Predictions of a model fitted to DFT for known or invented materials:

At the ML-r²SCAN+rVV10 with HSE06 band edges level, SiS2(010) [Ibam] with a ZnSnF6(11-20) [R-3] overlayer shows a valence offset (film less substrate) of -4.6 eV.

According to ML-r²SCAN+rVV10 with HSE06 band edges, LaCuOSe(102) [P4/nmm] with a CuGaSe2(101) [I-42d] overlayer has a valence offset (film less substrate) of -0.3 eV.

At the ML-r²SCAN level, BaKPO4 [Pnma] (temperature: 300) shows a mean lattice thermal conductivity with one isotope of each element at 300 K by the Boltzmann equation in r2SCAN of 1.1 W/(m K).

According to ML-r²SCAN+rVV10, Sb4As3Se [Pm] has a bulk modulus of 41 GPa.